Ba₀.₅Pb₀.₅Hf₀.₂₅Ti₀.₇₅O₃/Ca₀.₅Pb₀.₅Zr₀.₅Hf₀.₅O₃ heterojunction (substrate: BaTiO₃(001)) by an ML model of a dielectric-dependent hybrid with spin–orbit coupling (remark: this method failed a lab check) => valence-band edge of Ba₀.₅Pb₀.₅Hf₀.₂₅Ti₀.₇₅O₃ above that of Ca₀.₅Pb₀.₅Zr₀.₅Hf₀.₅O₃ -0.4 eV
PbTiO3/AgTaO3 on LaAl0.75Sc0.25O3(001) by an ML model of a dielectric-dependent hybrid with spin–orbit coupling (remark: this method failed a lab check) => valence-band edge of PbTiO₃ above that of AgTaO₃ 0.5 eV
PbTiO3/K0.5Ag0.5Ta0.5Nb0.5O3 on SrTiO3(001) by an ML model of a dielectric-dependent hybrid with spin–orbit coupling (remark: this method failed a lab check) => valence-band edge of PbTiO₃ above that of K₀.₅Ag₀.₅Ta₀.₅Nb₀.₅O₃ 0.8 eV
LaAlO₃/NaSbO₃ heterojunction (substrate: LaAlO₃(001)) by an ML model of a dielectric-dependent hybrid with spin–orbit coupling (remark: this method failed a lab check) => valence-band edge of LaAlO₃ above that of NaSbO₃ 0.9 eV
BaₓPb₁₋ₓSnO₃ (x = 0.5)/KTaₓNb₁₋ₓO₃ (x = 0.75) heterojunction (substrate: BaTi₀.₇₅Ge₀.₂₅O₃(001)) by an ML model of a dielectric-dependent hybrid with spin–orbit coupling (remark: this method failed a lab check) => valence-band edge of Ba₀.₅Pb₀.₅SnO₃ above that of KTa₀.₇₅Nb₀.₂₅O₃ 0.2 eV
LaAl0.25In0.75O3/Ba0.5Sr0.5HfO3 on Ba0.5Sr0.5Hf0.25Sn0.75O3(001) by an ML model of a dielectric-dependent hybrid with spin–orbit coupling (remark: this method failed a lab check) => valence-band edge of LaAl₀.₂₅In₀.₇₅O₃ above that of Ba₀.₅Sr₀.₅HfO₃ 0.6 eV
β-Al0.25In0.25Ga1.5O3/β-Al0.5Ga1.5O3 on β-Al1.25Ga0.75O3(001) by an ML model of a dielectric-dependent hybrid with spin–orbit coupling (remark: this method failed a lab check) => valence-band edge of β-Al₀.₂₅In₀.₂₅Ga₁.₅O₃ above that of β-Al₀.₅Ga₁.₅O₃ 0.1 eV
BaTiO₃/SrHfO₃ heterojunction (substrate: BaZr₀.₇₅Ti₀.₂₅O₃(001)) by an ML model of a dielectric-dependent hybrid with spin–orbit coupling (remark: this method failed a lab check) => valence-band edge of BaTiO₃ above that of SrHfO₃ 0.9 eV
KNbO₃/PbHfₓSn₁₋ₓO₃ (x = 0.75) heterojunction (substrate: SrZr₀.₇₅Sn₀.₂₅O₃(001)) by an ML model of a dielectric-dependent hybrid with spin–orbit coupling (remark: this method failed a lab check) => valence-band edge of KNbO₃ above that of PbHf₀.₇₅Sn₀.₂₅O₃ -0.4 eV
BiScO₃/BaₓPb₁₋ₓHfO₃ (x = 0.5) heterojunction (substrate: SrHfO₃(001)) by an ML model of a dielectric-dependent hybrid with spin–orbit coupling (remark: this method failed a lab check) => valence-band edge of BiScO₃ above that of Ba₀.₅Pb₀.₅HfO₃ 0.2 eV
YₓBi₁₋ₓScO₃ (x = 0.5)/BaGeO₃ heterojunction (substrate: CaTiO₃(001)) by an ML model of a dielectric-dependent hybrid with spin–orbit coupling (remark: this method failed a lab check) => valence-band edge of Y₀.₅Bi₀.₅ScO₃ above that of BaGeO₃ 1.2 eV
β-Al0.5In0.25Ga1.25O3/β-Al0.75Ga1.25O3 on β-AlGaO3(010) by an ML model of a dielectric-dependent hybrid with spin–orbit coupling (remark: this method failed a lab check) => valence-band edge of β-Al₀.₅In₀.₂₅Ga₁.₂₅O₃ above that of β-Al₀.₇₅Ga₁.₂₅O₃ 0.1 eV
β-AlInₓGa₁₋ₓO₃ (x = 0.5)/β-Al₁.₂₅In₀.₅Ga₀.₂₅O₃ heterojunction (substrate: β-Ga₂O₃(2̄01)) by an ML model of a dielectric-dependent hybrid with spin–orbit coupling (remark: this method failed a lab check) => valence-band edge of β-AlIn₀.₅Ga₀.₅O₃ above that of β-Al₁.₂₅In₀.₅Ga₀.₂₅O₃ 0.1 eV
YAlₓSc₁₋ₓO₃ (x = 0.5)/NaSbO₃ heterojunction (substrate: SrTiO₃(001)) by an ML model of a dielectric-dependent hybrid with spin–orbit coupling (remark: this method failed a lab check) => valence-band edge of YAl₀.₅Sc₀.₅O₃ above that of NaSbO₃ 0.6 eV
SrSnO₃/Sr₀.₅Ca₀.₅Zr₀.₂₅Sn₀.₇₅O₃ heterojunction (substrate: SrTiO₃(001)) by an ML model of a dielectric-dependent hybrid with spin–orbit coupling (remark: this method failed a lab check) => valence-band edge of SrSnO₃ above that of Sr₀.₅Ca₀.₅Zr₀.₂₅Sn₀.₇₅O₃ 0.0 eV
β-AlInₓGa₁₋ₓO₃ (x = 0.25)/β-(AlₓGa₁₋ₓ)₂O₃ (x = 0.75) heterojunction (substrate: β-AlGaO₃(2̄01)) by an ML model of a dielectric-dependent hybrid with spin–orbit coupling (remark: this method failed a lab check) => valence-band edge of β-AlIn₀.₂₅Ga₀.₇₅O₃ above that of β-Al₁.₅Ga₀.₅O₃ 0.4 eV
LaScO₃/YScₓIn₁₋ₓO₃ (x = 0.25) heterojunction (substrate: SrTiO₃(001)) by an ML model of a dielectric-dependent hybrid with spin–orbit coupling (remark: this method failed a lab check) => valence-band edge of LaScO₃ above that of YSc₀.₂₅In₀.₇₅O₃ 0.0 eV
β-LuGaO₃/β-Al₁.₂₅In₀.₅Ga₀.₂₅O₃ heterojunction (substrate: β-Ga₂O₃(010)) by an ML model of a dielectric-dependent hybrid with spin–orbit coupling (remark: this method failed a lab check) => valence-band edge of β-LuGaO₃ above that of β-Al₁.₂₅In₀.₅Ga₀.₂₅O₃ 0.5 eV
SrSnO₃/KTaO₃ heterojunction (substrate: PbSnO₃(001)) by an ML model of a dielectric-dependent hybrid with spin–orbit coupling (remark: this method failed a lab check) => valence-band edge of SrSnO₃ above that of KTaO₃ -0.6 eV
KₓAg₁₋ₓNbO₃ (x = 0.5)/NaSbO₃ heterojunction (substrate: GdScO₃(001)) by an ML model of a dielectric-dependent hybrid with spin–orbit coupling (remark: this method failed a lab check) => valence-band edge of K₀.₅Ag₀.₅NbO₃ above that of NaSbO₃ 1.0 eV
β-Ga₂O₃/β-(AlₓGa₁₋ₓ)₂O₃ (x = 0.625) heterojunction (substrate: β-Sc₂O₃(010)) by an ML model of a dielectric-dependent hybrid with spin–orbit coupling (remark: this method failed a lab check) => valence-band edge of β-Ga₂O₃ above that of β-Al₁.₂₅Ga₀.₇₅O₃ 0.1 eV
PbTiO3/Ba0.5Sr0.5TiO3 on Ba0.5Ca0.5Hf0.5Ti0.5O3(001) by an ML model of a dielectric-dependent hybrid with spin–orbit coupling (remark: this method failed a lab check) => valence-band edge of PbTiO₃ above that of Ba₀.₅Sr₀.₅TiO₃ 0.8 eV
KTaO3/Ba0.5Sr0.5GeO3 on SrTiO3(001) by an ML model of a dielectric-dependent hybrid with spin–orbit coupling (remark: this method failed a lab check) => valence-band edge of KTaO₃ above that of Ba₀.₅Sr₀.₅GeO₃ -0.6 eV
BaZrO₃/PbSnO₃ heterojunction (substrate: SrZrO₃(001)) by an ML model of a dielectric-dependent hybrid with spin–orbit coupling (remark: this method failed a lab check) => valence-band edge of BaZrO₃ above that of PbSnO₃ -0.8 eV
BiGaO₃/Ba₀.₅Pb₀.₅Sn₀.₂₅Ti₀.₇₅O₃ heterojunction (substrate: GdScO₃(001)) by an ML model of a dielectric-dependent hybrid with spin–orbit coupling (remark: this method failed a lab check) => valence-band edge of BiGaO₃ above that of Ba₀.₅Pb₀.₅Sn₀.₂₅Ti₀.₇₅O₃ 0.3 eV
SrHfₓSn₁₋ₓO₃ (x = 0.5)/KTaO₃ heterojunction (substrate: BaSnO₃(001)) by an ML model of a dielectric-dependent hybrid with spin–orbit coupling (remark: this method failed a lab check) => valence-band edge of SrHf₀.₅Sn₀.₅O₃ above that of KTaO₃ -0.6 eV
KₓNa₁₋ₓTaO₃ (x = 0.5)/YScₓIn₁₋ₓO₃ (x = 0.25) heterojunction (substrate: SrTiO₃(001)) by an ML model of a dielectric-dependent hybrid with spin–orbit coupling (remark: this method failed a lab check) => valence-band edge of K₀.₅Na₀.₅TaO₃ above that of YSc₀.₂₅In₀.₇₅O₃ -0.3 eV
β-Al0.75In0.5Ga0.75O3/β-Al1.5In0.5O3 on β-In0.25Ga1.75O3(001) by an ML model of a dielectric-dependent hybrid with spin–orbit coupling (remark: this method failed a lab check) => valence-band edge of β-Al₀.₇₅In₀.₅Ga₀.₇₅O₃ above that of β-Al₁.₅In₀.₅O₃ 0.3 eV
PbTiO₃/SrZrₓSn₁₋ₓO₃ (x = 0.25) heterojunction (substrate: BaHf₀.₇₅Ti₀.₂₅O₃(001)) by an ML model of a dielectric-dependent hybrid with spin–orbit coupling (remark: this method failed a lab check) => valence-band edge of PbTiO₃ above that of SrZr₀.₂₅Sn₀.₇₅O₃ 1.6 eV
K₀.₅Na₀.₅Ta₀.₂₅Nb₀.₇₅O₃/LaAlₓSc₁₋ₓO₃ (x = 0.5) heterojunction (substrate: KTaO₃(001)) by an ML model of a dielectric-dependent hybrid with spin–orbit coupling (remark: this method failed a lab check) => valence-band edge of K₀.₅Na₀.₅Ta₀.₂₅Nb₀.₇₅O₃ above that of LaAl₀.₅Sc₀.₅O₃ 0.1 eV
SrHf0.5Sn0.5O3/SrHf0.25Sn0.75O3 on SrSnO3(001) by an ML model of a dielectric-dependent hybrid with spin–orbit coupling (remark: this method failed a lab check) => valence-band edge of SrHf₀.₅Sn₀.₅O₃ above that of SrHf₀.₂₅Sn₀.₇₅O₃ 0.0 eV
LaGaO₃/SrSnO₃ heterojunction (substrate: AgNbO₃(001)) by an ML model of a dielectric-dependent hybrid with spin–orbit coupling (remark: this method failed a lab check) => valence-band edge of LaGaO₃ above that of SrSnO₃ 0.7 eV